Neural-network predictions for materials that may not exist

According to ML-DFT-HSE06, amorphous Si0.82Y0.18O1.08N0.56 (remark: a learned potential made the glass) has an estimated band gap including tail states of 4.6 eV.

According to ML-DFT (LDA), LiBa2SbP [Cmcm] has a shear elastic modulus of 19 GPa.

At the ML-DFT-r2SCAN level, the (001) face of Sc2Zr2PdO12B2 [C2] shows a surface formation energy of 1.2 J m-2.

At the ML-DFT-r2SCAN level, the (101) face of Os14TaGe [P4/mmm] shows a surface formation energy of 2.9 J m-2.

At the ML-DFT-r2SCAN level, PtRu2Hf3 [P4/mmm] shows an E_form of -0.9 eV per atom.

At the ML-r2SCAN+rVV10 with HSE06 band edges level, R-3m NaTlO2(10-14) on Fd-3m Si(111) shows a valence band offset Ev(NaTlO2) − Ev(Si) of -1.8 eV.

At the ML-DFT-r2SCAN level, amorphous P2O5-SnO2 (molar ratio 92.3:7.7) (remark: a learned potential made the glass) shows a DC dielectric constant of 5.6.

According to ML-DFT-r2SCAN, a neutral Co monovacancy in V9Co2S6 [P-62m] (Co-rich) has a formation energy E_f of 0.9 eV.